ML estimates for possibly hypothetical materials (not calculations).

With ML-DFT-HSE06, we obtain for the (0001) surface plane of C2O6SrTi in R-3, rhombohedral (from the bulk band edges) an ionization energy of 4.63 eV.

With ML-DFT-r2SCAN, we obtain for the B–Na antisite pair in B12Na in Fm-3m, cubic (charge: 0) an energy to exchange two nearby atoms of 5.78 eV.

Calculations on the (01-1) surface plane of Co2P6Sb2SiTe in P-1, triclinic with ML-RPBE yield an adsorption energy of S by RPBE of -0.30 eV.

Calculations on amorphous Mg0.8B0.1P0.1O1.2 with ML-DFT-r2SCAN (remark: a learned potential made the glass) yield a static dielectric constant of 8.8.

Calculations on LiF(110) covered by CuZn(110) with ML-r2SCAN+rVV10 (remark: this method failed a lab check) yield a work of separation of 0.48 J/m².

With ML-DFT-r2SCAN, we obtain for NiGe on InAlAs2(001) an interface energy of 1.10 J/m².

Calculations on the MoN(10-10)/Ba2TiO4(10-1) interface with ML-r2SCAN+rVV10 with HSE06 band edges (remark: this method failed a lab check) yield an electron barrier of 1.87 eV.

Calculations on the (102) surface of CaMgPt2P2 in Pmc21 with ML-DFT-r2SCAN yield a surface energy of 1.04 J/m2.

Calculations on the Nb(110)/MgB9N(10-11) interface with ML-r2SCAN+rVV10 with HSE06 band edges (remark: this method failed a lab check) yield an electron barrier of 0.79 eV.

Calculations on the (101) surface plane of FeGaGe2 in C2/m, monoclinic with ML-r2SCAN+rVV10 yield a work function of 4.47 eV.

Calculations on AgLa3Mn4O12 in P2, monoclinic with ML-DFT-r2SCAN yield a shear modulus of 75 GPa.

With ML-r2SCAN+rVV10, we obtain for AgSe2Tm in C2/c, monoclinic a bulk modulus of 63 GPa.